Q: What does ML-RPBE give for the (120) surface of ScNbGe2 (Pmn21)?
A: The adsorption energy of OH by RPBE is -1.1 eV.

Task: estimate the ML-RPBE result for LaCr4H4(20-1) surface (#1).
Answer: adsorption energy of H by RPBE -0.5 eV

Q: What does an ML model of the study of adsorption in HSE06+D4 (starting from r²SCAN's structures) give for ZrSiAsSe(11-1) surface (#12)?
A: The adsorption energy of F by HSE06+D4 is -1.2 eV.

Q: What does an ML model of the study of adsorption in HSE06 (starting from r²SCAN's structures) give for WPtAg(10-11) surface (#166)?
A: The adsorption energy of H by HSE06 is -0.7 eV.

Task: estimate the ML-RPBE result for the (100) surface of Pr6Ho2Mn4Au3N6 (C2).
Answer: adsorption energy of H by RPBE -0.7 eV

Task: estimate the ML-BEEF-vdW, on RPBE's structures result for the (001) surface of LaPtGe2 (Pmmn).
Answer: adsorption energy of C by BEEF-vdW 3.2 eV

Task: estimate the ML-DFT (r2SCAN) result for Fe3Al(102) surface (#123).
Answer: adsorption energy of H by r2SCAN -0.8 eV

Q: What does ML-RPBE give for PtIn32Sb31(011) surface (#8)?
A: The adsorption energy of H by RPBE is -0.4 eV.

Q: What does an ML model of the study of adsorption in HSE06 (starting from r²SCAN's structures) give for Hf3Tc2Pt(100) surface (#123)?
A: The adsorption energy of H by HSE06 is -1.1 eV.

Q: What does ML-RPBE give for the (131) surface of MgIr5 (Cmmm)?
A: The adsorption energy of OH by RPBE is 0.1 eV.

Task: estimate the ML model of the study of adsorption in HSE06+D4 (starting from r²SCAN's structures) result for the (111) surface of Nb31C32 (Pm-3m).
Answer: adsorption energy of O by HSE06+D4 -1.0 eV

Task: estimate the ML-DFT (r2SCAN) result for Co3Pd(10-14) surface (#194).
Answer: adsorption energy of N by r2SCAN -0.4 eV

Q: What does an ML model of the study of adsorption in HSE06+D4 (starting from r²SCAN's structures) give for the (100) surface of Cu2SiS3 (Cmc21)?
A: The adsorption energy of H by HSE06+D4 is 1.5 eV.

Task: estimate the ML-RPBE result for CaPd5Si2(001) surface (#139).
Answer: adsorption energy of H by RPBE -0.2 eV

Task: estimate the ML model of the study of adsorption in HSE06 (starting from r²SCAN's structures) result for PrNb2Al20(100) surface (#227).
Answer: adsorption energy of N by HSE06 -1.4 eV

Task: estimate the ML model of the study of adsorption in HSE06 (starting from r²SCAN's structures) result for YCoAl(001) surface (#62).
Answer: adsorption energy of H by HSE06 -0.8 eV

Task: estimate the ML-DFT (r2SCAN) result for LiHf2Al3(001) surface (#123).
Answer: adsorption energy of O by r2SCAN -2.3 eV

Q: What does ML-RPBE give for Ni5BeGe3(10-11) surface (#193)?
A: The adsorption energy of H by RPBE is -0.3 eV.

Q: What does an ML model of the study of adsorption in HSE06 (starting from r²SCAN's structures) give for LuNbN2(013) surface (#62)?
A: The adsorption energy of S by HSE06 is -2.6 eV.

Task: estimate the ML-RPBE result for YTaC2(01-12) surface (#166).
Answer: adsorption energy of O by RPBE -0.7 eV

Task: estimate the ML-DFT (r2SCAN) result for the (10-11) surface of Ir2Si3Te3 (R-3).
Answer: adsorption energy of O by r2SCAN -0.3 eV

Task: estimate the ML-RPBE result for Sr3SnOSe4(001) surface (#26).
Answer: adsorption energy of CO by RPBE -0.2 eV

Task: estimate the ML-RPBE result for Ti10Ga3Sb3(20-21) surface (#189).
Answer: adsorption energy of CH3 by RPBE -0.2 eV

Task: estimate the ML-RPBE result for the (102) surface of ZnGa7Cu8Ni16 (Pmmn).
Answer: adsorption energy of H by RPBE -0.6 eV